# Output of a DFT surrogate for known or invented materials (not calculations)

formula; symmetry; functional; estimated E_gap [eV]
Li₂MgScAlSnSe₇; No. 8; ML-DD-r2SCANH with spin-orbit coupling; 1.72
CuGaCrO₄; No. 20; ML-HSE06 hybrid DFT; 2.83
BaC3P3O9NH10; P-1; ML-HSE06 hybrid DFT; 7.02
Sr₂InSbS₅; No. 36; ML-HSE06 hybrid DFT; 1.86
K₁₅Al₅Sb₆As₄; No. 2; ML-HSE06 hybrid DFT; 1.57
Ni₅BiPb₂O₁₁; No. 166; ML-HSE06 hybrid DFT; 0.00
Hf₅GeO₁₂; No. 65; ML-HSE06 hybrid DFT; 4.84
HgMgSeS; No. 160; ML-HSE06 hybrid DFT; 1.23